Machine-learning estimates, not calculations

## film of BaNiF6(11-20) on HgCdO2(100)
ML-r2SCAN+rVV10 results
interface separation energy: 0.55 J m⁻²

## film of TiRu(111) on Zn(0001)
ML-r2SCAN+rVV10 results
interface separation energy: 3.72 J m⁻²

## film of TiSe(10-10) on TaRu(110)
ML-r2SCAN+rVV10 results
interface separation energy: 2.58 J m⁻²

## film of LaCd(100) on HfSi(110)
ML-r2SCAN+rVV10 results
interface separation energy: 2.37 J m⁻²

## film of SrNb4O6(001) on ZrH2(101)
ML-r2SCAN+rVV10 results
interface separation energy: 1.22 J m⁻²

## film of Er(0001) on YB4(100)
ML-r2SCAN+rVV10 results
interface separation energy: 3.08 J m⁻²

## P63/m Nb3Te4(10-10) on I4/mcm W5Si3(101)
ML-r2SCAN+rVV10 results
interface separation energy: 2.11 J m⁻²

## P42/mnm IrO2(100) on Cmc21 Ge2ON2(110)
ML-r2SCAN+rVV10 results
remark: this method failed a lab check: work of separation
interface separation energy: 1.81 J m⁻²

## Pd(001)/polar orthorhombic hafnia-type HfO2(100) interface
ML-r2SCAN+rVV10 results
remark: this method failed a lab check: a work of adhesion's change between two substrates
work of interfacial separation per unit area: 1.36 J m⁻²

## film of CoGe(100) on NbSb2(10-1)
ML-r2SCAN+rVV10 results
interface separation energy: 2.38 J m⁻²

## film of HfSe2(0001) on NaNO3(0001)
ML-r2SCAN+rVV10 results
interface separation energy: 0.18 J m⁻²

## P4/nmm ZrSiS(001) on R-3m NaYS2(10-14)
ML-r2SCAN+rVV10 results
remark: this method failed a lab check: work of separation
interface separation energy: 0.39 J m⁻²